Predictions of a model fitted to DFT (not calculations)

We ran ML-r²SCAN with HSE06's shift on amorphous Si$_{0.93}$Ti$_{0.07}$O$_{1.505}$N$_{0.33}$ (remark: a learned potential made the glass; this method failed a lab check) and found that its estimated Tauc bandgap E$_g$ is 4.16 eV.

When amorphous As$_{43}$In$_{16}$Se$_{41}$ is calculated with ML-r²SCAN with HSE06's shift (remark: a learned potential made the glass; this method failed a lab check), the estimated Tauc bandgap E$_g$ is 1.14 eV.

When amorphous 39.9Al$_2$O$_3$-50.3MgO-9.8TiO$_2$ (mol%) is calculated with ML-r²SCAN with HSE06's shift (remark: a learned potential made the glass; this method failed a lab check), the estimated Tauc bandgap E$_g$ is 4.54 eV.

When amorphous 35.7B$_2$O$_3$-41.3SiO$_2$-18.3Al$_2$O$_3$-4.8P$_2$O$_5$ (mol%) is calculated with ML-r²SCAN with HSE06's shift (remark: a learned potential made the glass; this method failed a lab check), the estimated Tauc bandgap E$_g$ is 7.39 eV.

When amorphous Si$_5$Te$_{61}$S$_{34}$ is calculated with ML-r²SCAN with HSE06's shift (remark: a learned potential made the glass; this method failed a lab check), the estimated Tauc bandgap E$_g$ is 0.64 eV.

When amorphous 40.6Al$_2$O$_3$-43.8SiO$_2$-15.6Li$_2$O (mol%) is calculated with ML-r²SCAN with HSE06's shift (remark: a learned potential made the glass; this method failed a lab check), the estimated Tauc bandgap E$_g$ is 6.07 eV.

We ran ML-r²SCAN with HSE06's shift on amorphous 57La$_2$O$_3$-30Ga$_2$O$_3$-13Bi$_2$O$_3$ (mol%) (remark: a learned potential made the glass; this method failed a lab check) and found that its estimated Tauc bandgap E$_g$ is 3.85 eV.

We ran ML-r²SCAN with HSE06's shift on amorphous Ge$_{37}$Te$_{39}$S$_{24}$ (remark: a learned potential made the glass; this method failed a lab check) and found that its estimated Tauc bandgap E$_g$ is 0.67 eV.

We ran ML-r²SCAN with HSE06's shift on amorphous Ge19Ta51Se30 (remark: a learned potential made the glass; this method failed a lab check) and found that its estimated Tauc bandgap E$_g$ is 2.32 eV.

We ran ML-r²SCAN with HSE06's shift on amorphous 78ZrO$_2$-12HfO$_2$-10TiO$_2$ (mol%) (remark: a learned potential made the glass; this method failed a lab check) and found that its estimated Tauc bandgap E$_g$ is 4.55 eV.

We ran ML-r²SCAN with HSE06's shift on amorphous In$_{14}$Ge$_{86}$ (remark: a learned potential made the glass; this method failed a lab check) and found that its estimated Tauc bandgap E$_g$ is 0.31 eV.

We ran ML-r²SCAN with HSE06's shift on amorphous 43.9Ta$_2$O$_5$-43Nb$_2$O$_5$-13.1GeO$_2$ (mol%) (remark: a learned potential made the glass; this method failed a lab check) and found that its estimated Tauc bandgap E$_g$ is 4.32 eV.

We ran ML-r²SCAN with HSE06's shift on amorphous 65.2HfO$_2$-27.8SiO$_2$-4.3Al$_2$O$_3$-2.7Ta$_2$O$_5$ (mol%) (remark: a learned potential made the glass; this method failed a lab check) and found that its estimated Tauc bandgap E$_g$ is 5.48 eV.

When amorphous In$_{32}$Nb$_{68}$ is calculated with ML-r²SCAN with HSE06's shift (remark: a learned potential made the glass; this method failed a lab check), the estimated Tauc bandgap E$_g$ is 2.48 eV.

When amorphous 81.8Al$_2$O$_3$-18.2ZrO$_2$ (mol%) is calculated with ML-r²SCAN with HSE06's shift (remark: a learned potential made the glass; this method failed a lab check), the estimated Tauc bandgap E$_g$ is 5.67 eV.

When amorphous 70.9Nb$_2$O$_5$-29.1GeO$_2$ (mol%) is calculated with ML-r²SCAN with HSE06's shift (remark: a learned potential made the glass; this method failed a lab check), the estimated Tauc bandgap E$_g$ is 4.24 eV.